Note: every value here is a machine-learned estimate of the named method's result; none was calculated or measured. Some random noise has been added.

Within the ML-HSE06 approximation, the neutral-pair binding energy (positive when the pair is more stable than its separate neutral parts) for a pair of adjacent defects in quartz-type GeO2 comprising a single Ge vacancy and one Ni atom in place of a host Ge atom takes the value about 2.7 eV.
With ML-r2SCAN, the bulk-to-interface transfer energy (dopant energy at the best interface site minus that in the semiconductor) for the ZrGe2/SiGe(001) interface with a single Pd interstitial (remark: an idealized interface) is about -1.52 eV.
The predicted best-site segregation energy for As on the Ge sublattice placed at the Pt-on-Ge(110) interface (remark: an idealized interface), using ML-r2SCAN, is -1.0 eV.
In this work, the neutral complex binding energy for one Pt atom in an interstitial position and Se substituting for O on neighbouring sites in TiO2 (P42/mnm) at the ML-HSE06 level is about 0.80 eV.
Question: For a complex of a single Ta interstitial and a single Co atom replacing Mo at nearest-neighbour separation in bulk 2H-MoS2 (remark: all defects neutral), what is the defect-pair binding energy in ML-HSE06? Answer: 4.5 eV.
System: interstitial Zn where amorphous HfO2 meets Si(001) (remark: an idealized interface; a learned potential made the glass); functional: ML-r2SCAN; interfacial segregation energy (energy at the preferred interface site, taking the semiconductor interior as zero): -2.4 eV.
[ML-r2SCAN] The relaxed film-substrate work of separation for the Bi(0001)/ruthenium diboride-type OsB2(110) boundary decorated with P at 6.0 atoms per nm² (remark: not checked against measurements) is 0.0 J/m².
In the ML-HSE06 description of interstitial Hf held at a dopant-vacancy complex of composition Mg2V in germanium, the incremental binding energy (separate cluster and interstitial minus the combined complex, all neutral) is about 1.9 eV.
System: CoAl(110) in contact with Mo-ended A15-type Mo3Si(001) across an interface containing an amount of Mn equivalent to 0.29 ML (remark: not checked against measurements); functional: ML-r2SCAN; relaxed work of separation (cost per unit area of detaching the film, with the impurity on the more favourable face): 3.7 J/m².
As for the Ir(111)/OsO2(110) (rutile structure) junction incorporating 11.6 atoms of Cl per square nanometre (remark: this method has passed no lab check, and failed one on pairs that react), the relaxed interfacial work of separation with ML-r2SCAN+rVV10 comes out at 1.97 J/m2.
Property: relaxed work of adhesion; system: Cr(110) in contact with anti-CdI2-type Ta2C(0001) across an interface containing 1/4 ML of H (remark: not checked against measurements); ML-r2SCAN value: about 5.0 J/m2.
ML-HSE06 binding energy (separated minus paired, all defects neutral) for one B atom in an interstitial position paired with a single Fe atom replacing Hf at nearest-neighbour distance in HfZrO4: 6.70 eV.
In this work, the minimum segregation energy (interface minus semiconductor interior, at the most favourable site) for interstitial Hf sitting between the WSi2 film and the Si(001) surface (remark: an idealized interface) at the ML-r2SCAN level is about -3.1 eV.
